Crystal, Theory, Remark, Young's modulus [GPa]
a-Zr0.65B0.35O0.66N0.78, ML-r2SCAN+rVV10, a learned potential made the glass, 135
a-Al0.43Ta0.33La0.24O1.13N0.46, ML-r2SCAN+rVV10, a learned potential made the glass, 116
a-HfO2-Al2O3-SiO2 (molar ratio 58.8:17.6:23.5), ML-r2SCAN+rVV10, a learned potential made the glass, 130
a-Te55Si23Ge22, ML-r2SCAN+rVV10, a learned potential made the glass, 24
amorphous Bi70Y15Zr15, ML-r²SCAN, a learned potential made the glass; the modulus is about 15% above a fully relaxed glass's, 41
a-Hf0.58Al0.42O1.01N0.52, ML-r2SCAN+rVV10, a learned potential made the glass, 166
amorphous Fe74B18Cr8, ML-r²SCAN, a learned potential made the glass; the modulus is about 15% above a fully relaxed glass's, 166
a-Ta2O5-PbO (molar ratio 51.5:48.5), ML-r2SCAN+rVV10, a learned potential made the glass, 60
a-C45N14Si41 (density 2.965 g/cm³), ML-r2SCAN+rVV10, a learned potential made the glass, 303
Cu57As26Hf11Ta6 metallic glass, ML-r²SCAN, a learned potential made the glass; the modulus is about 15% above a fully relaxed glass's, 81
a-SiO2-TiO2-Sc2O3-B2O3 (molar ratio 60.5:23.3:11.6:4.7), ML-r2SCAN+rVV10, a learned potential made the glass, 74
a-SnO2-GeO2-In2O3 (molar ratio 47.3:42.9:9.9), ML-r2SCAN+rVV10, a learned potential made the glass, 100
amorphous Sb40N32Ga28 oxide, ML-r2SCAN+rVV10, a learned potential made the glass, 63
a-SiO2-Al2O3-P2O5 (molar ratio 82.4:11.2:6.5), ML-r2SCAN+rVV10, a learned potential made the glass, 69
amorphous Si70Mg17Al13 oxide, ML-r2SCAN+rVV10, a learned potential made the glass, 78
a-Lu0.51Si0.49O0.7N0.7, ML-r2SCAN+rVV10, a learned potential made the glass, 136
a-ZnO-In2O3-HfO2-Al2O3 (molar ratio 67.4:10.9:18.3:3.4), ML-r2SCAN+rVV10, a learned potential made the glass, 106
amorphous Sb46Te38Se16, ML-r2SCAN+rVV10, a learned potential made the glass, 21
Nb49B36Ni15 metallic glass, ML-r²SCAN, a learned potential made the glass; the modulus is about 15% above a fully relaxed glass's, 213
a-SnO2-Al2O3-GeO2 (molar ratio 52.8:22.7:24.5), ML-r2SCAN+rVV10, a learned potential made the glass, 130
Fe67Ti17Al16 metallic glass, ML-r²SCAN, a learned potential made the glass; the modulus is about 15% above a fully relaxed glass's, 131
amorphous Sb31Nb10Te59, ML-r2SCAN+rVV10, a learned potential made the glass, 23
a-ZrO2-HfO2-Al2O3 (molar ratio 63.5:32.3:4.2), ML-r2SCAN+rVV10, a learned potential made the glass, 143
amorphous Al40Na28Sr17Si15 oxide, ML-r2SCAN+rVV10, a learned potential made the glass, 70
a-Se56Sb25S13As6, ML-r2SCAN+rVV10, a learned potential made the glass, 18
a-W65N35 (density 2.618 g/cm³), ML-r2SCAN+rVV10, a learned potential made the glass, 321
a-SiO2-ZrO2-B2O3-Al2O3 (molar ratio 51.5:31.6:9.9:7), ML-r2SCAN+rVV10, a learned potential made the glass, 72
a-La2O3-ZrO2-SiO2-Y2O3 (molar ratio 26.7:45.3:21.3:6.7), ML-r2SCAN+rVV10, a learned potential made the glass, 97
a-Al2O3-In2O3-SnO2-ZnO (molar ratio 28.4:20.9:31.3:19.4), ML-r2SCAN+rVV10, a learned potential made the glass, 124
a-Se51Ge38As11, ML-r2SCAN+rVV10, a learned potential made the glass, 25
a-In42Sb37Ge21, ML-r2SCAN+rVV10, a learned potential made the glass, 44
a-Te64Se32Sb4, ML-r2SCAN+rVV10, a learned potential made the glass, 18